* CuAu(101) on B-ended NbB2(0001) (aluminium diboride structure): ML-r²SCAN+rVV10 (remark: this method failed a lab check) angle of contact 18 deg